Machine-learning estimates (not first-principles results)

ML-r2SCAN with HSE06 band edges run on PdTe2 on SiGe(001) (remark: this method failed a lab check) finished: n-type Schottky barrier height = 0.65 eV
ML-r2SCAN with HSE06 band edges run on MoIr on InGaAs2(110) (remark: this method failed a lab check) finished: n-type Schottky barrier height = -0.18 eV
ML-r2SCAN with HSE06 band edges run on Ge(001)–ScFe2 interface (remark: this method failed a lab check) finished: n-type Schottky barrier height = 0.31 eV
ML-r2SCAN with HSE06 band edges run on Si(110)–Cr3Ga interface, with segregated In (remark: this method failed a lab check) finished: n-type Schottky barrier height = 0.41 eV
ML-r2SCAN with HSE06 band edges run on VNi2Ga on Ge(110) (remark: this method failed a lab check) finished: n-type Schottky barrier height = 0.45 eV
ML-r2SCAN with HSE06 band edges run on Er on c-BN(110) (remark: this method failed a lab check; 4f levels left out) finished: n-type Schottky barrier height = 3.11 eV
ML-r2SCAN with HSE06 band edges run on ZnTe(001)–ZrVSi interface (remark: this method failed a lab check) finished: n-type Schottky barrier height = 1.27 eV
ML-r2SCAN with HSE06 band edges run on Ge(110)–IrSi interface (remark: this method failed a lab check) finished: n-type Schottky barrier height = 0.62 eV